Neural-network predictions for real and hypothetical materials:

the cubic K2PdCl6(100)/cubic Si(110) heterojunction was studied in ML-r²SCAN+rVV10 with HSE06 band edges, where its valence offset (film less substrate) equals -1.14 eV.
Within ML-DFT-r2SCAN, KB15 (P21/c, #14) is found to have a hole mass of 0.88 m_e.
amorphous Ti/Si-doped ZrO2 (15 cation % Ti and 8 cation % Si) was studied in ML-DFT-r2SCAN (remark: a learned potential made the glass), where its static dielectric constant equals 22.2.
Within an ML model of a dielectric-dependent hybrid + spin-orbit coupling, PbSnO3/Sr0.5Ca0.5ZrO3 on KNbO3(001) (remark: this method failed a lab check) is found to have a hole barrier from the first layer into the second of 0.94 eV.
Within ML-DFT-r2SCAN, the (001) surface of CaPdSn2 (Cmcm) is found to have a work function of 4.09 eV.
the Cd0.3125Zn0.6875Se/Zn0.8125Cd0.125Mg0.0625Se heterojunction, strained to Zn0.875Cd0.125Se (001) was studied in ML-HSE06 + spin-orbit coupling (remark: this method failed a lab check), where its electron barrier from the first layer into the second equals 0.19 eV.
Within ML-DFT-HSE06, In2Se2S9 (I4/mcm, #140) is found to have an electronic permittivity of 5.10.
Within ML-r²SCAN and r²SCAN+rVV10, Cs2SnS3 (C2/m, #12) is found to have a static dielectric constant of 7.3.
Within ML-r²SCAN+D3, a-As-Te-Sb-Si-Se (24 at.% Te, 22 at.% Sb, 20 at.% Si and 8 at.% Se, balance As) (remark: a learned potential made the glass) is found to have a formation energy of 0.03 eV/atom.
C3H9N3O2 (I4mm, #107) was studied in ML-DFT-r2SCAN, where its mean lattice thermal conductivity with one isotope of each element at 300 K by the Boltzmann equation in r2SCAN equals 2.05 W/(m K).
Interstitial Ti in MgTi9Ge3O26 (P-1) was studied in ML-DFT-HSE06 (remark: further charges may be stable), where its transition level above valence band (+1/0) equals 2.70 eV.
Within ML-r²SCAN+rVV10, TiZrWO7 (P21, #4) is found to have a formation energy of -3.05 eV/atom.
an Al0.9Zn0.1O1.45/GaAs stack was studied in ML-r²SCAN with hybrid band edges (remark: a learned potential made the glass; this method failed a lab check), where its electron barrier equals 1.89 eV.
Within ML-r²SCAN+rVV10, Sb(0001) bonded to Ni2B(112) (remark: this method failed a lab check) is found to have a work of separation of 1.83 J/m².
Within ML-DFT-PBEsol, HfCoSn(0001) (P-62c, #190) is found to have a surface energy of 1.81 J/m2.
Within ML-r²SCAN+rVV10, amorphous Ag91Mg9 oxide (remark: a learned potential made the glass) is found to have a density of 7.42 g/cm³.